LaRuAuGe2 (P4/nmm), (201) slab | ML-r2SCAN | WF 3.89 eV
Ti2Ge (I4/mcm), (312) slab | ML-r2SCAN | WF 3.97 eV